# Output of a DFT surrogate for real and hypothetical materials (not simulated directly)

compound & symmetry & theory & remark & result \\
\hline
CaYAl3O7 & P21/c & ML-HSE06 with spin-orbit coupling where it matters, over all directions & - & mean electron mass 0.5 m_e \\
interface of SrTiO3 with K0.5Ag0.5Ta0.25Nb0.75O3, (001) orientation, at the in-plane lattice constant of NdGaO3 & - & an ML model of a dielectric-dependent hybrid + SOC & this method failed a lab check & electron barrier from the first layer into the second -0.6 eV \\
Na2VUCl6 & C2/c & ML-HSE06 & - & estimated band gap 2.7 eV \\
ScHfSi2 (010) surface & P21/m & ML-r²SCAN & - & work function 3.8 eV \\